Values estimated by a neural network for known or invented materials.

| formula | space group | method | remark | result |
|---|---|---|---|---|
| C₁₄H₁₈CuN₄O₁₄ | No. 2 | ML-hybrid DFT (HSE06) | - | predicted band gap 3.84 eV |
| Pb1 Sb1 Tl2(100) surface | No. 57 | ML-r²SCAN+rVV10 | - | surface energy 0.45 J/m2 |
| Al3DyPd8Ge4 | Pm-3m | ML-DFT (r2SCAN) | - | formation energy -0.62 eV/atom |
| Ca1 Pd5 Sb2 | No. 71 | ML-DFT (r2SCAN) | - | plasma frequency 3.82 eV |
| amorphous Ta₀.₆₄P₀.₃₆ | - | ML-DFT (r2SCAN) | a learned potential made the glass; the modulus is about 15% above a fully relaxed glass's | Young's modulus 200 GPa |
| O3 Si1 Y4 | No. 13 | ML-hybrid DFT (HSE06) | - | predicted band gap 0.00 eV |
| amorphous Sn₀.₅₈Si₀.₂₂In₀.₁₁Li₀.₀₉O₁.₈₁ | - | ML-r²SCAN+rVV10 | a learned potential made the glass | Young's modulus 103 GPa |
| 6H-SiC(0001) covered by TiIr₃ | - | ML-r²SCAN with HSE06 band edges | this method failed a lab check | electron barrier 1.33 eV |